Estimates for ideal, clean interfaces

Immm V3B4 (001) grown on I-42d CuGaS2 (110) by estimated r²SCAN+rVV10 (remark: this method failed a lab check: work of separation) → work of separation W_sep 2.5 J/m^2
Fm-3m Ag (100) grown on Fm-3m Au (100) by estimated r²SCAN+rVV10 → work of separation W_sep 2.8 J/m^2